At the ML-HSE06 on a learned potential's paths level, vacancy-mediated Ni self-diffusion in Ni3MoN4 [Pmn21] (ion charge: 2, path: the easiest) shows a migration barrier of 1.28 eV.

At the ML-r2SCAN on a learned potential's paths level, interstitial F diffusion in Ca6Ge2NF [Fm-3m] (ion charge: -1, path: the easiest) shows a migration barrier of 0.76 eV.

According to ML-r2SCAN on a learned potential's paths, Pd migration by the vacancy mechanism in Pd2CoAs [P-4m2] (path: the easiest) has a migration barrier of 0.81 eV.

According to ML-r2SCAN on a learned potential's paths, vacancy-mediated Nb self-diffusion in Nb3C2 [R-3c] (path: the easiest) has a migration barrier of 3.03 eV.

At the ML-r2SCAN on a learned potential's paths level, O migration by the vacancy mechanism in GaNbO4 [C2/m] (charge: -2, path: the easiest) shows a migration barrier of 0.76 eV.

At the ML-r2SCAN on a learned potential's paths level, interstitial Ga diffusion in Ta4GaC3 [P63/mmc] (path: the easiest) shows a migration barrier of 0.14 eV.

At the ML-r2SCAN on a learned potential's paths level, vacancy-mediated N self-diffusion in dimanganese nitride [Pbcn] (path: the easiest) shows a migration barrier of 1.42 eV.

At the ML-HSE06 on a learned potential's paths level, interstitial Cd diffusion in Cd3SiO [Imma] (ion charge: 2, path: the easiest) shows a migration barrier of 0.18 eV.